Estimated by a model fitted to DFT

Compound; Space group; System; Functional; Remark; Result
ferroelectric orthorhombic HfO₂; -; Crᵢ–W_Hf pair; ML-DFT-HSE06; -; binding energy of the complex (W_Hf⁰ + Crᵢ⁰ -> (W_Hf–Crᵢ)⁰, energy cost of separating the pair) 0.77 eV
α-quartz SiO2; P3221; As on Si's site next to interstitial Na; ML-predicted DFT-HSE06; -; binding energy of the complex (p-type limit, E_F = E_v, energy cost of separating the pair) -1.27 eV
zinc-blende SiGe; -; N_Si–F_Si pair, alloy in an ordered configuration; ML-predicted DFT-HSE06; shallow levels aren't counted; (−/2−) double acceptor level above the valence band 1.04 eV
GaAs; -; Sr_Ga–Re_Ga pair; surrogate DFT-HSE06; shallow levels aren't counted; (0/−) acceptor level above the valence band 0.91 eV
tetragonal SrTiO₃; -; Sc_Ti–Be_Ti pair; ML-DFT-HSE06; shallow levels aren't counted; (−/3−) transition level above the valence band 1 eV
MgO; -; N_O–Br_O pair; ML-predicted DFT-HSE06; shallow levels aren't counted; (3+/2+) triple donor level above the valence band 0.26 eV
wurtzite AlN; P63mc; P on N's site next to Sr on Al's site; ML-estimated DFT-HSE06; shallow levels aren't counted; (2+/+) double donor level above the valence band 1.05 eV
m-ZrO₂; -; W_Zr–Si_O pair; surrogate DFT-HSE06; shallow levels aren't counted; (0/−) acceptor level above the valence band 3.68 eV